Surrogate-model predictions

| compound | space group | system | functional | result |
|---|---|---|---|---|
| cubic Y2O3 | Ia-3 | vacancy of Y next to interstitial vanadium (V, which isn't a vacancy) | ML-estimated HSE06 | binding energy E<sub>b</sub> (positive means attraction) for (V<sub>Y</sub>–vanadium<sub>i</sub>)<sup>-1</sup> formed from V<sub>Y</sub><sup>-3</sup> + vanadium<sub>i</sub><sup>+2</sup> 3.53 eV |
| c-BN | - | sodium atom at an interstitial site beside carbon on the boron site | ML-predicted HSE06 | binding energy (positive if they attract) (C_B(-1) + Na_i(+1) → C_B–Na_i(0)) 2.11 eV |